Q: What does ML-r2SCAN+D3 give for a-Ga₉Ge₁₀Te₈₁ (remark: a learned potential made the glass)?
A: The E_form is 0.01 eV/atom.

Q: What does ML-r2SCAN+D3 give for amorphous As20Ge16S64 (remark: a learned potential made the glass)?
A: The E_form is -0.17 eV/atom.

Task: estimate the ML-DFT-r2SCAN result for a-Si₀.₈₃Mg₀.₁₇O₁.₈₃ (remark: a learned potential made the glass).
Answer: E_form -2.91 eV/atom

Q: What does ML-DFT-r2SCAN give for amorphous Pd30Si29La23Al18 oxide (remark: a learned potential made the glass)?
A: The E_form is -2.69 eV/atom.